ML estimates for materials that may not exist (not calculations).

Task: estimate the ML-HSE06 result for cubic CuMnS8Ta4 (space group F-43m).
Answer: estimated band gap 0.00 eV